# Predictions of a model fitted to DFT for possibly hypothetical materials (not simulated directly)

[ML-r²SCAN with hybrid band edges] a-Hf0.8P0.2O1.8Ta0.2 deposited on 1L-MoS2 (remark: a learned potential made the glass; this method failed a lab check): electron tunneling barrier = 2.06 eV